β-Sc1.25Lu0.25Ga0.5O3/β-Al0.5Ga1.5O3 on β-Al0.75Ga1.25O3(−201) was studied in an ML model of a dielectric-dependent hybrid + spin-orbit coupling (remark: this method failed a lab check), where its hole barrier from the first layer into the second equals 0.2 eV. Within an ML model of a dielectric-dependent hybrid + spin-orbit coupling, Ba$_{0.5}$Pb$_{0.5}$Ti$_{0.75}$Hf$_{0.25}$O$_3$/CaHfO$_3$ grown on NaTa$_{0.75}$Nb$_{0.25}$O$_3$(001) (remark: this method failed a lab check) is found to have a hole barrier from the first layer into the second of 1.2 eV. PbZr$_{0.75}$Sn$_{0.25}$O$_3$/Sr$_{0.5}$Pb$_{0.5}$Zr$_{0.75}$Ti$_{0.25}$O$_3$ grown on SrZrO$_3$(001) was studied in an ML model of a dielectric-dependent hybrid + spin-orbit coupling (remark: this method failed a lab check), where its hole barrier from the first layer into the second equals 0.0 eV. β-Al0.75Ga1.25O3/β-Al1.5In0.5O3 on β-In0.5Ga1.5O3(−201) was studied in an ML model of a dielectric-dependent hybrid + spin-orbit coupling (remark: this method failed a lab check), where its hole barrier from the first layer into the second equals 0.1 eV. Within an ML model of a dielectric-dependent hybrid + spin-orbit coupling, BaZrO$_3$/Sr$_{0.5}$Pb$_{0.5}$Zr$_{0.75}$Sn$_{0.25}$O$_3$ grown on KNbO$_3$(001) (remark: this method failed a lab check) is found to have a hole barrier from the first layer into the second of -1.1 eV. Na$_{0.5}$Ag$_{0.5}$Ta$_{0.5}$Nb$_{0.5}$O$_3$/Sr$_{0.5}$Pb$_{0.5}$TiO$_3$ grown on BiScO$_3$(001) was studied in an ML model of a dielectric-dependent hybrid + spin-orbit coupling (remark: this method failed a lab check), where its hole barrier from the first layer into the second equals -0.5 eV. La$_{0.5}$Y$_{0.5}$AlO$_3$/La$_{0.5}$Y$_{0.5}$Ga$_{0.5}$Sc$_{0.5}$O$_3$ grown on KNbO$_3$(001) was studied in an ML model of a dielectric-dependent hybrid + spin-orbit coupling (remark: this method failed a lab check), where its hole barrier from the first layer into the second equals -0.1 eV. Within an ML model of a dielectric-dependent hybrid + spin-orbit coupling, β-Al$_{0.25}$In$_{0.5}$Ga$_{1.25}$O$_3$/β-In$_{0.5}$Ga$_{1.5}$O$_3$ grown on β-Ga$_2$O$_3$(010) (remark: this method failed a lab check) is found to have a hole barrier from the first layer into the second of 0.1 eV. β-Al1.5Ga0.5O3/β-Al0.75Ga1.25O3 on β-Al0.25Ga1.75O3(001) was studied in an ML model of a dielectric-dependent hybrid + spin-orbit coupling (remark: this method failed a lab check), where its hole barrier from the first layer into the second equals -0.2 eV. Within an ML model of a dielectric-dependent hybrid + spin-orbit coupling, AgNbO$_3$/Ba$_{0.5}$Ca$_{0.5}$SnO$_3$ grown on KNbO$_3$(001) (remark: this method failed a lab check) is found to have a hole barrier from the first layer into the second of 1.4 eV. Within an ML model of a dielectric-dependent hybrid + spin-orbit coupling, PbTiO$_3$/LaLu$_{0.75}$Y$_{0.25}$O$_3$ grown on SrTiO$_3$(001) (remark: this method failed a lab check) is found to have a hole barrier from the first layer into the second of 0.6 eV. Within an ML model of a dielectric-dependent hybrid + spin-orbit coupling, SrZr$_{0.75}$Ti$_{0.25}$O$_3$/AgTaO$_3$ grown on LaInO$_3$(001) (remark: this method failed a lab check) is found to have a hole barrier from the first layer into the second of -0.7 eV.